Surrogate-model predictions

estimated r2SCAN+rVV10 predicts that the Co2FeAl(100) (Fm-3m)/CdS(100) (F-43m) interface (remark: this method failed a lab check: work of separation) has a work of separation of 2.47 J/m².

estimated r2SCAN+rVV10 gives I4/m Hf5Te4(110) on R-3m RbHoO2(0001) (remark: this method failed a lab check: work of separation) a work of separation of 0.21 J/m².

estimated r2SCAN+rVV10 gives the Pt2Si3(0001) (P63/mmc)/Zr2InN(0001) (P63/mmc) interface a work of separation of 4.13 J/m².

estimated r2SCAN+rVV10 gives the Ni3P(110) (I-4)/Cu2O(110) (Pn-3m) interface (remark: this method failed a lab check: work of separation) a work of separation of 2.06 J/m².

estimated r2SCAN+rVV10 predicts that the Pt2Ge3(100) (Pnma)/Ba4Ta2O9(0001) (P63/m) interface (remark: this method failed a lab check: work of separation) has a work of separation of 0.89 J/m².

estimated r2SCAN+rVV10 gives the Cr5B3(112) (I4/mcm)/TiGe2(111) (Fddd) interface a work of separation of 3.88 J/m².

estimated r2SCAN+rVV10 gives the Ir4Si5(001) (P21/m)/TaAs(101) (I41md) interface a work of separation of 3.46 J/m².

estimated r2SCAN+rVV10 predicts that the Ta2N(11-2-1) (P-31m)/La10Si8O3(10-10) (P6/mmm) interface has a work of separation of 2.5 J/m².

estimated r2SCAN+rVV10 predicts that the W(111) (Im-3m)/Cu(100) (Fm-3m) interface has a work of separation of 3.83 J/m².

estimated r2SCAN+rVV10 gives Cmcm HfSi2(001) on R-3 Mo3Te4(10-11) a work of separation of 1.15 J/m².

estimated r2SCAN+rVV10 gives the Rh(100) (Fm-3m)/Pt3Ge(211) (I4/mcm) interface a work of separation of 4.13 J/m².

estimated r2SCAN+rVV10 gives Fm-3m Cu(111) on I-42d CuAlS2(110) (remark: this method failed a lab check: work of separation) a work of separation of 1.24 J/m².

estimated r2SCAN+rVV10 gives the Sb2Te(0001) (P-3m1)/LaB6(111) (Pm-3m) interface a work of separation of 0.6 J/m².

estimated r2SCAN+rVV10 predicts that the NaCl(100) (Fm-3m)/RbN3(001) (I4/mcm) interface has a work of separation of 0.28 J/m².

estimated r2SCAN+rVV10 gives F-43m ZnS(111)A on Fm-3m PbSe(111) a work of separation of 0.43 J/m².

estimated r2SCAN+rVV10 predicts that the Cr2AlC(0001) (P63/mmc)/NbSe2(0001) (P63/mmc) interface has a work of separation of 2.7 J/m².

estimated r2SCAN+rVV10 gives P-4m2 Ga2AsP(112) [zincblende (110)] on Pa-3 FeS2(100) a work of separation of 0.88 J/m².

estimated r2SCAN+rVV10 gives the SrSe(100) (Fm-3m)/BAs(100) (F-43m) interface a work of separation of 0.3 J/m².

estimated r2SCAN+rVV10 gives the HoTl(111) (Pm-3m)/MgB9N(0001) (R-3m) interface (remark: this method failed a lab check: work of separation) a work of separation of 2.79 J/m².

estimated r2SCAN+rVV10 predicts that the InBi(102) (P4/nmm)/As2Te3(201) (C2/m) interface (remark: this method failed a lab check: work of separation) has a work of separation of 0.32 J/m².

estimated r2SCAN+rVV10 predicts that Sc(0001) bonded to antifluorite-type Li2O(111) (remark: this method failed a lab check: a work of adhesion's change between two substrates) has a work of separation of 0.82 J/m².

estimated r2SCAN+rVV10 gives the PrCd(100) (Pm-3m)/NbN(10-10) (P-6m2) interface a work of separation of 2.73 J/m².

estimated r2SCAN+rVV10 gives P4/mmm NbIr(100) on Fm-3m ErSb(100) a work of separation of 2.83 J/m².

estimated r2SCAN+rVV10 predicts that the SrHg(111) (Pm-3m)/ScF3(110) (Pm-3m) interface (remark: this method failed a lab check: work of separation) has a work of separation of 0.7 J/m².

estimated r2SCAN+rVV10 predicts that I4/m Hf5Te4(100) on Fm-3m KCl(110) (remark: this method failed a lab check: work of separation) has a work of separation of 0.28 J/m².

estimated r2SCAN+rVV10 predicts that the ZrW2(100) (Fd-3m)/TiO2(112) (I41/amd) interface (remark: this method failed a lab check: work of separation) has a work of separation of 2.94 J/m².

estimated r2SCAN+rVV10 gives the Cd(0001) (P63/mmc)/AuZn(110) (Pm-3m) interface a work of separation of 1.5 J/m².

estimated r2SCAN+rVV10 gives the Ti2N(111) (P42/mnm)/SmRh(100) (Pm-3m) interface a work of separation of 4.22 J/m².

estimated r2SCAN+rVV10 predicts that the HfRu(110) (Pm-3m)/Si3Ge(112) (P-4m2) [diamond structure (110)] interface (remark: this method failed a lab check: work of separation) has a work of separation of 3.71 J/m².

estimated r2SCAN+rVV10 predicts that the TaSb2(20-1) (C2/m)/MgO(100) (Fm-3m) interface (remark: this method failed a lab check: work of separation) has a work of separation of 0.49 J/m².

estimated r2SCAN+rVV10 predicts that the SrPd2(111) (Fd-3m)/Sm(0001) (P63/mmc) interface has a work of separation of 2.1 J/m².

estimated r2SCAN+rVV10 predicts that the LiPb(01-12) (R-3m)/La2O3(01-11) (P-3m1) interface (remark: this method failed a lab check: work of separation) has a work of separation of 0.65 J/m².